Machine-learning estimates.

We ran ML-DFT-r2SCAN on Zr2Ag4Zn3Al (P-4m2) and found that its mass density is 7.92 g/cm³.

When tetragonal Al2 Hf1 Mn1 (P4/mmm, no. 123) is calculated with ML-r2SCAN+rVV10, the mass density is 7.37 g/cm³.

When monoclinic In1 La4 Zn3 (Pm, no. 6) is calculated with ML-DFT-r2SCAN, the mass density is 6.50 g/cm³.

When VPd2Pt8 (C2/m) is calculated with ML-DFT-r2SCAN, the mass density is 18.5 g/cm³.

We ran ML-DFT-r2SCAN on tetragonal Ca1 Ge4 O11 Pb1 (I4/mcm, no. 140) and found that its mass density is 5.83 g/cm³.

We ran ML-r2SCAN+rVV10 on C7H7N3OS (P-1) and found that its mass density is 1.56 g/cm³.

We ran ML-r2SCAN+rVV10 on monoclinic C$_{8}$H$_{8}$ClIO (P2$_{1}$/c, no. 14) and found that its mass density is 2.10 g/cm³.

When tetragonal Cu4 Rh4 Sc1 (I4/mmm, no. 139) is calculated with ML-DFT-r2SCAN, the mass density is 9.8 g/cm³.

We ran ML-r2SCAN+U on Ca2YMoO6 (C2/m) and found that its mass density is 4.57 g/cm³.

We ran ML-r2SCAN+rVV10 on tetragonal S3 Se1 Sn1 Sr3 (I4mm, no. 107) and found that its mass density is 4.18 g/cm³.

We ran ML-DFT-r2SCAN on Zr4C2N (R-3m) and found that its mass density is 6.52 g/cm³.

When monoclinic As15 O40 Pb8 Sb1 (Cm, no. 8) is calculated with ML-DFT-r2SCAN, the mass density is 5.91 g/cm³.